Estimated by a model fitted to DFT

Compound & Theory & Remark & Work of separation [J/m²] \\
\hline
film of TiAlN2(110) [rock salt (100)] on ZnTe(110) & surrogate r2SCAN+rVV10 & this method failed a lab check: work of separation & 0.48 \\